In place of calculations or measurements, all entries below give a machine-learned model's estimate of what the named method would yield. Some random noise has been added.

The ML-predicted r²SCAN value of the work of separation (relaxed, with the impurity staying on whichever surface gives the lower energy) for Sn(100) in contact with LaOBr(001) across an interface containing 9.7e14 atoms/cm² of S (remark: not checked against measurements) is 0.2 J/m².
For Co(0001) bonded to Ti-terminated PbTiO3(100) with 9.2 atoms of Si per square nanometre in between (remark: not checked against measurements), we find the ML-predicted r²SCAN work of separation to be 1.43 J/m².
With the ML-predicted r2SCAN+rVV10 functional, the work of separation (relaxed, with the impurity staying on whichever surface gives the lower energy) for Co(0001) on N-terminated MoN(11-20) with 4.5e14 B atoms per square centimetre where the two meet (remark: this method has passed no lab check, and failed one on pairs that react) works out to 2.6 J/m².
Result for the Ag(111)-on-LaScO3(001) interface carrying a sheet density of 4.3e14 P atoms per cm² (remark: not checked against measurements), ML-predicted r²SCAN level, relaxed adhesion energy (work per area to split the interface, minimized over which surface keeps the impurity): 1.1 J/m².
Based on ML-predicted r2SCAN+rVV10, the work of separation (relaxed, with the impurity staying on whichever surface gives the lower energy) for the Ta(110)/AlF3(10-10) interface after the addition of Cr at 6.7 atoms per nm² (remark: this method failed a lab check: a work of adhesion's change between two substrates) is estimated at 1.0 J/m².
The short answer is that the ML-predicted r²SCAN work of separation (relaxed, with the impurity staying on whichever surface gives the lower energy) for a layer of Cu(111) on a substrate of ZrC(001) with P at a coverage of 0.42 ML sandwiched between them (remark: not checked against measurements) is 1.2 J/m².
As for the Al(001)-on-HfC(110) interface carrying Cl at 3/4 monolayer coverage (remark: not checked against measurements), the film-substrate work of separation (including relaxation, with the impurity remaining on the surface where it is more stable) with ML-predicted r²SCAN comes out at about 0.92 J/m².
For reference, the ML-predicted r2SCAN+rVV10 relaxed work of separation (impurity left on the energetically preferred surface) for an overlayer of Hf(0001) on LiCl(001) with S at a coverage of 1/4 ML at the buried interface (remark: this method failed a lab check: a work of adhesion's change between two substrates) is about 0.5 J/m².
Next is In(101)/baddeleyite-structured ZrO2(111) with Mg at a dose of 1.1e15 cm^-2 between film and substrate (remark: this method failed a lab check: a work of adhesion's change between two substrates), where ML-predicted r2SCAN+rVV10 puts the relaxed work of adhesion at about 1.17 J/m².
The relaxed work of separation (impurity left on the energetically preferred surface) obtained with ML-predicted r²SCAN for the Ca(111)/TaN-terminated Ta2N(-12-11) junction incorporating 8.8e14 atoms/cm² of F (remark: not checked against measurements) is 1.6 J/m².
